ML-r2SCAN+U predicts that F8K6Ni (space group No. 2) has a universal anisotropic index of 0.32.
ML-r2SCAN+rVV10 gives the ErAuSn(100)/monoclinic MoTe2(001) interface a shortest nearest-neighbor distance across the interface of 2.83 Å.
ML-r²SCAN predicts that Nb9FeTe2Pd2S7 (space group C2/m) has a degree of spin polarization of the current of -4 %.
ML-r²SCAN gives Sr2Y2O5 (space group Cmce) an averaged LO-phonon energy ELO of 61.0 meV.
ML-r2SCAN+rVV10 gives In4Se3Te3 (space group No. 109) a Young's modulus of 26.3 GPa.
ML-r2SCAN+U+rVV10 predicts that NiO24Ti11 (space group No. 51) has a transverse wave speed cT of 4.87 km s⁻¹.
ML-r²SCAN gives ZrRh4Zn2Ga (space group P4/mmm) an optical dielectric constant (real part, 633 nm) of 8.8.
ML-r2SCAN+rVV10 shifted to the HSE06 gap predicts that C7H5F2GaO2 (space group P-1) has an optical birefringence (λ → ∞) of 0.32.
ML-r2SCAN+rVV10 shifted to the HSE06 gap predicts that Ba3Se23V2Zr6 (space group No. 166) has an energy at which direct absorption first reaches 1 per micrometre of 1.22 eV.
ML-r2SCAN with spin–orbit coupling gives C2F6O4Rb2Ta2 (space group No. 15) a valence-band spin splitting of 0.00 meV.
ML-r²SCAN predicts that HfVMn4 (space group R3m) has a degree of spin polarisation at the Fermi energy of 19 %.
ML-r2SCAN+U predicts that CrF7Y (space group No. 14) has a predicted min. direct gap of 1.14 eV.
ML-r²SCAN gives Ba3La2InIr3 (space group C2/m) a R at λ = 650 nm of 43.6 %.
ML-r²SCAN gives TiIn2Si (space group P4/mmm) an atomization energy per atom of 3.61 eV per atom.
ML-r2SCAN+rVV10 predicts that the NaErS2(10-14)/zinc-blende BN(110) interface has an interface dipole of -0.99 eV.
ML-r²SCAN predicts that Hf7Nb4ScTc12 (space group No. 123) has a ΔHf (incl. SOC) of -0.48 eV per atom.
ML-r²SCAN gives Y2CoRhAl (space group Imm2) (remark: probably metallic, and in good metals electrons carry most of the heat) a κph,min of 0.737 W/(m K).
ML-r2SCAN+rVV10 predicts that the Al-ended 211 MAX-type Ta2AlC(0001)/Ti(0001) interface has an equilibrium interfacial distance d0 of 2.29 Å.
ML-r2SCAN+rVV10 gives the V3Sb(111)/ZrTe(10-11) interface a work function difference (V3Sb minus ZrTe) of 0.52 eV.
ML-r2SCAN+U predicts that AgCd2IO6 (space group R3) has a magnetization M of 0.000 Bohr magnetons per atom.
ML-r²SCAN gives Al5Ba2Ir2Ni3Zr4 (space group No. 8) a ρλ of 26.3 ×10⁻¹⁶ Ω m².
ML-r2SCAN+rVV10 gives GeKS4Tb (space group No. 4) (300 K) a frequency at 50% cumulative lattice thermal conductivity of 35.1 cm^-1.
ML-r²SCAN predicts that NiRhY2 (space group No. 11) has a product of resistivity and electron mean free path along the most favourable axis of 13.1 ×10⁻¹⁶ Ω m².
ML-r²SCAN gives Sc4Ti26AuC26 (space group Cmcm) a spin-orbit-corrected cohesive energy E_coh of 6.85 eV per atom.